Estimated by a model fitted to DFT

At the ML-r2SCAN+rVV10 level, BaS3(001) [P-42_1m] covered by Ca3PN(100) [Pm-3m] shows a work of separation per unit area of 1.4 J/m².

At the ML-r2SCAN+rVV10 level, Na(110) on a scheelite-structured PbWO4(101) substrate (remark: this method failed a lab check: a work of adhesion's change between two substrates) shows an interface separation energy of 0.84 J/m².

At the ML-r2SCAN+rVV10 level, W(110) on a CrB-structured YSi(111) substrate (remark: this method has passed no lab check, and failed one on pairs that react) shows an interface separation energy of 3.31 J/m².

At the ML-r2SCAN+rVV10 level, Fm-3m ScSb(100) on P21/m Pt6Si5(001) shows a work of separation per unit area of 2.06 J/m².

According to ML-r2SCAN+rVV10, Hf5Ge3(10-10) [P6_3/mcm] covered by Mo3Si(110) [Pm-3n] has a work of separation per unit area of 4.72 J/m².

At the ML-r2SCAN+rVV10 level, Au(111) [Fm-3m] covered by Ti3Ge(101) [I-4] shows a work of separation per unit area of 3.44 J/m².

At the ML-r2SCAN+rVV10 level, InS(100) [Pnnm] covered by HoHg(100) [Pm-3m] (remark: this method failed a lab check: work of separation) shows a work of separation per unit area of 2.61 J/m².

According to ML-r2SCAN+rVV10, P6/mmm ZrB2(11-20) on P-3m1 BaMg2As2(10-11) (remark: this method failed a lab check: work of separation) has a work of separation per unit area of 1.36 J/m².

At the ML-r2SCAN+rVV10 level, NiSi2(111) [Fm-3m] covered by Y4C5(110) [Pbam] shows a work of separation per unit area of 2.2 J/m².

At the ML-r2SCAN+rVV10 level, BaAg5(11-21) [P6/mmm] covered by LuIr2(110) [Fd-3m] shows a work of separation per unit area of 2.73 J/m².

According to ML-r2SCAN+rVV10, Pd7Se2(100) [P2_1/c] covered by YRh2(111) [Fd-3m] has a work of separation per unit area of 3.77 J/m².

According to ML-r2SCAN+rVV10, Ta2C(0001) [P-3m1] covered by LuMg(111) [Pm-3m] has a work of separation per unit area of 3.15 J/m².

At the ML-r2SCAN+rVV10 level, Ru(0001) on CoSi(001) (FeSi structure) (remark: this method has passed no lab check, and failed one on pairs that react) shows an interface separation energy of 4.36 J/m².

At the ML-r2SCAN+rVV10 level, I4/mmm In(101) on I-42d CuAlTe2(001) (remark: this method failed a lab check: work of separation) shows a work of separation per unit area of 0.35 J/m².

At the ML-r2SCAN+rVV10 level, Zn2PN3(100) [Cmc2_1] covered by TiH2(101) [I4/mmm] (remark: this method failed a lab check: work of separation) shows a work of separation per unit area of 1.53 J/m².

According to ML-r2SCAN+rVV10, Pnnm PtGe2(010) on P21/m HfSe3(001) (remark: this method failed a lab check: work of separation) has a work of separation per unit area of 0.67 J/m².